Machine-learning estimates for materials that may not exist:

With ML-r2SCAN, we obtain for the (1 1 0) surface plane of cubic Mg2LaSr [Fm-3m] a surface energy of 0.67 J/m2.

Calculations on tetragonal MgCdSe2 [I-42d] (temperature: 300 K) with ML-r2SCAN yield a κ_lat without phonon-isotope scattering of 5.9 W/m-K.

Calculations on monoclinic AlCu3O6 [C2/m] with ML-r2SCAN yield a bulk modulus B of 94 GPa.

With ML-r2SCAN with HSE06 band edges, we obtain for Ge replacing Bi in triclinic Ta2Bi4O11 [P-1] (under the most favorable growth conditions for the defect) (remark: further charges may be stable) a defect formation energy at mid-gap of 1.50 eV.

Calculations on an O interstitial in orthorhombic K2GeO3 [Cmc2_1] with ML-HSE06 (remark: further charges may be stable) yield a (0/1+) CTL above the VBM of 0.86 eV.

With ML-r2SCAN+rVV10, we obtain for the (1 1 2) surface plane of tetragonal Al4La [I4/mmm] a surface energy of 0.93 J/m2.

Calculations on Ge4AsRu3O14 [C2/c] with ML-HSE06 yield a predicted E_g of 1.47 eV.

With ML-r2SCAN, we obtain for the (0 1 0) surface plane of orthorhombic Zn5CuMn [Cmcm] a surface energy of 1.16 J/m2.

With ML-r2SCAN+rVV10 with HSE06 band edges, we obtain for the monoclinic Cu2SiSe3(010)/tetragonal InGaSb2(100) [zincblende (110)] heterojunction a ΔE_v (Cu2SiSe3 relative to InGaSb2) of -0.45 eV.

Calculations on cubic Si(110) covered by tetragonal KN3(100), coincidence cell 2 with ML-r2SCAN+rVV10 (remark: this method failed a lab check) yield a work of separation of 0.69 J/m2.

With ML-r2SCAN, we obtain for the amorphous SiO2–Pb3Ru interface (remark: a learned potential made the glass; this method failed a lab check) an effective work function of 3.91 eV.

Calculations on tetragonal W2B(001) covered by tetragonal Nb4N5(100) with ML-r2SCAN+rVV10 (remark: this method failed a lab check) yield a work of separation of 3.78 J/m2.

Calculations on a N-on-Si antisite defect in monoclinic Sr3BaSiN4 [C2/c] (under the most favorable growth conditions for the defect) with ML-r2SCAN with HSE06 band edges (remark: further charges may be stable) yield a defect formation energy at mid-gap of 3.25 eV.

With ML-r2SCAN+rVV10, we obtain for triclinic C8H16Au2N8Pt [P-1] a predicted E_g of 2.25 eV.

Calculations on the (105) surface of SrCdBi2 [I4/mmm] with ML-r2SCAN yield a vacuum work function of 3.60 eV.

With ML-HSE06 + spin-orbit coupling, we obtain for the Zn0.5625Hg0.4375S–MgS heterointerface (substrate: MgSe(001)) (remark: this method failed a lab check) a ΔE_c (MgS relative to Hg0.4375Zn0.5625S) of 1.62 eV.

With ML-r2SCAN, we obtain for Y and Te on each other's sites in Y9Te2 [Cmc21] (charge: 0) a formation energy of a close antisite pair of 2.01 eV.

Calculations on dilute-limit Si incorporation in bcc Ta with ML-r2SCAN yield a solution energy E_sol (elemental solute reference) of -0.68 eV.

Calculations on tetragonal Zn4TeS3 [I-42m] with ML-DD-r2SCANH with spin-orbit coupling yield a predicted E_g of 3.01 eV.

Calculations on tetragonal Ga2Mg2Y [I4/mmm] with ML-r2SCAN yield a ρ(300 K) of 17.4 μΩ cm.

Calculations on the (01-12) surface of PtCo3W2 [P-3m1] with ML-r2SCAN yield a vacuum work function of 4.91 eV.

Calculations on Ti6Pd16Zn7 [Fm-3m] with ML-LDA yield a modulus of rigidity of 55 GPa.

Calculations on rhombohedral MoTi8N9 [R3m] with ML-r2SCAN yield a predicted E_g of 0.00 eV.

Calculations on the (100) surface of HoSnHg [Pnma] with ML-PBEsol yield a vacuum work function of 3.37 eV.